Surrogate-model predictions

When a complex of C on the Si site and Ti in place of one Si atom in 4H-SiC is calculated with ML-HSE06 (remark: shallow levels aren't counted), the energy of the 0/-1 transition below the conduction band bottom is 0.31 eV. When the Ti-on-Ga substitution and the Mn_i defect on neighbouring sites in zinc-blende GaSb is calculated with ML-estimated HSE06, the complex binding energy with E_F at the conduction band's bottom is 0.29 eV. When Cl on N's site next to interstitial K in wurtzite GaN is calculated with ML-estimated HSE06 (remark: shallow levels aren't counted), the transition level above valence band (+3/+1) is 2.54 eV. We ran ML-predicted HSE06 on a vanadium interstitial neighboring cadmium at the silicon position in beta-silicon nitride (remark: shallow levels aren't counted) and found that its (+1/0) thermodynamic transition level above the valence band edge is 0.77 eV.